Surrogate-model predictions

cubic CeO<sub>2</sub>(111) covered by monoclinic TaTe<sub>2</sub>(20-1) / ML-estimated r2SCAN+rVV10 (remark: this method failed a lab check: work of separation) / work of separation per unit area: 0.45 J m-2
F-43m GaP(110) on Pnma La2TiO5(001) / ML-estimated r2SCAN+rVV10 / work of separation per unit area: 1.48 J m-2
tetragonal Ta<sub>5</sub>Ge<sub>3</sub>(101) covered by tetragonal Ta<sub>5</sub>Si<sub>3</sub>(101) / ML-estimated r2SCAN+rVV10 / work of separation per unit area: 5.11 J m-2
cubic AgCl(110) covered by hexagonal MoN(10-10) / ML-estimated r2SCAN+rVV10 (remark: this method failed a lab check: work of separation) / work of separation per unit area: 1.74 J m-2
Fm-3m PrH2(111) on P-6m2 TaN(10-10) / ML-estimated r2SCAN+rVV10 / work of separation per unit area: 2.19 J m-2
orthorhombic BaZnOS(110) covered by cubic LaPb<sub>3</sub>(111) / ML-estimated r2SCAN+rVV10 (remark: this method failed a lab check: work of separation) / work of separation per unit area: 1.08 J m-2
Na(110) on ZnTiO3(10−14) (ilmenite structure) / ML-estimated r2SCAN+rVV10 (remark: this method failed a lab check: a work of adhesion's change between two substrates) / interface separation energy: 1.15 J m-2
orthorhombic SrCaGe(100) covered by delafossite PtCoO<sub>2</sub>(0001) / ML-estimated r2SCAN+rVV10 (remark: this method failed a lab check: work of separation) / work of separation per unit area: 3.39 J m-2